formula	symmetry	system	functional	remark	result
calcium monoselenide	#225	fluorine dopant on a selenium site	ML-r2SCAN+rVV10 with HSE06 band edges	further charges may be stable	transition level above valence band (+1/0) 2.86 eV
largely disordered BeZn on amorphous Al2O3	-	-	ML-r2SCAN	a learned potential made the glass	unrelaxed work of separation 2.13 J/m²
cubic MgAl₂O₄(100)/rhombohedral ZnSnO₃(112̄0) junction	-	-	ML-r2SCAN+rVV10	this method failed a lab check	work of separation 3.66 J/m²
ordered TiMg₁.₅Zn₀.₅(101̄2) surface	#194	-	ML-r2SCAN	-	work function 3.66 eV
CdGeN2	P41212	-	ML-r2SCAN and r2SCAN+rVV10	-	electronic permittivity 5.90
HgMnAsCl	#51	-	ML-r2SCAN+rVV10	-	shear modulus 9.2 GPa
manganese orthotitanate(100) surface	#139	from the bulk band edges	ML-r2SCAN	-	ionization energy 4.48 eV
MgSi₆₄	#215	at 300 K	ML-r2SCAN	-	isotopically pure lattice thermal conductivity 30.5 W/(m K)
KV4Cd4BiO16	P3	-	ML-r2SCAN	-	hole mass 5.8 m_e
V6AgSb2	Pmm2	-	ML-r2SCAN	-	bulk modulus 116 GPa
Hf₂TiFe₂(221) surface	#127	-	ML-r2SCAN	-	work function 3.78 eV
Ge₂Ir₃Cl₉O₃₀	#156	-	ML-r2SCAN+rVV10	-	hole mass 18.2 m_e
ZrSe	#225	-	ML-PBEsol with spin–orbit coupling	-	phonon-limited resistivity at 300 K 47 μΩ cm
strontium tetrafluoroberyllate(310) surface	#141	-	ML-r2SCAN	-	surface energy 0.49 J/m2
SrHg₂Se₃(010) surface	#44	-	an ML model of the study of adsorption in HSE06+D4 (starting from r2SCAN+rVV10's structures)	-	adsorption energy of O by HSE06+D4 2.29 eV
Ba₃Zn₄Sn₄	#71	-	ML-r2SCAN	-	shear modulus 29.8 GPa